Surrogate-model predictions

surrogate r2SCAN+rVV10 predicts that tetragonal BaHBr(001) grown on cubic NaF(100) has an ideal work of separation of 0.24 J/m². surrogate r2SCAN+rVV10 predicts that rhombohedral PtCoO2(0001) grown on monoclinic LaNbO4(010) (remark: this method failed a lab check: work of separation) has an ideal work of separation of 2.04 J/m². surrogate r2SCAN+rVV10 gives tetragonal SrGa4(112) grown on tetragonal SrS2(001) (remark: this method failed a lab check: work of separation) an ideal work of separation of 1.77 J/m². surrogate r2SCAN+rVV10 gives cubic MgPd(111) grown on hexagonal Lu(0001) an ideal work of separation of 3.37 J/m². surrogate r2SCAN+rVV10 predicts that Fdd2 Au2O3(100) on R-3m SrUO4(01-12) has an ideal work of separation of 1.47 J/m². surrogate r2SCAN+rVV10 gives tetragonal NbIr(110) grown on cubic Cu(110) an ideal work of separation of 3.63 J/m². surrogate r2SCAN+rVV10 gives Pa-3 CoS2(100) on Fd-3m Ge(110) (remark: this method failed a lab check: work of separation) an ideal work of separation of 1.01 J/m². surrogate r2SCAN+rVV10 gives the LaInO3(010)–Pt3Sn(111) interface (remark: this method failed a lab check: a work of adhesion's change between two substrates) an ideal work of separation of 1.95 J/m².